A fitted model's guesses for real and hypothetical materials (not simulated directly):

Crystal  Method  Free energy of segregation to grain boundaries [eV]
Tl in Cu at 850 K  ML-r2SCAN  -0.72